# Surrogate-model predictions for real and hypothetical materials

Formula	Symmetry	System	Theory	Remark	Result
glassy Al2O3-HfO2 (molar ratio 70.9:29.1)	-	-	ML-r2SCAN	a learned potential made the glass	ε(0) 10.3
amorphous Co73B19Ti8	-	-	ML-r2SCAN	a learned potential made the glass; the modulus is about 15% above a fully relaxed glass's	Young's modulus E 177 GPa
MgEr on GaP(001)	-	-	ML-r2SCAN with HSE06 band edges	this method failed a lab check; 4f levels left out	electron Schottky barrier 0.85 eV
Ga0.25In0.75As–InSb0.0625As0.9375 heterointerface (substrate: GaSb(001))	-	-	ML-HSE06 + spin-orbit coupling	this method failed a lab check	CBO (second layer − the first layer) -0.01 eV
Tl2MgAs4	Pccn, orthorhombic	(010) surface	ML-r2SCAN	-	specific surface energy 0.21 J/m2
P63/mmc Mg(10-10) on P63/mcm Y5Si3(0001)	-	-	ML-r2SCAN+rVV10	this method failed a lab check	work of interfacial separation 1.73 J/m2
LiBeGa3Bi4	P-43m, cubic	(110) surface	ML-r2SCAN+rVV10	-	specific surface energy 0.57 J/m2
CaPdPtCu	Pmmm, orthorhombic	-	ML-r2SCAN	-	formation energy from the elements -0.49 eV atom⁻¹
ThCu2AlSc	P4/nmm, tetragonal	-	ML-r2SCAN	-	shear modulus G 34.9 GPa
crystalline V3TiN4 on amorphous HfO2 with 7 O/nm² between them	-	-	ML-r2SCAN	a learned potential made the glass	unrelaxed work of separation 3.84 J/m2
Al2TcI6	P6_3mc, hexagonal	-	ML-r2SCAN	-	estimated bandgap 1.23 eV
InAl3N4	Pmm2	Tb on Al's site	ML-r2SCAN with HSE06 band edges	further charges may be stable; 4f levels left out	(0/−) level relative to the valence band maximum 3.99 eV